Estimated by a model fitted to DFT

Formula & System & Method & Remark & Transition level above valence band (+1/0) [eV] \\
\hline
ferroelectric orthorhombic hafnium oxide & carbon substitutional on oxygen neighboring a lutetium substitutional on hafnium (C(O)–Lu(Hf)) & ML-HSE & shallow levels aren't counted & 3.17 \\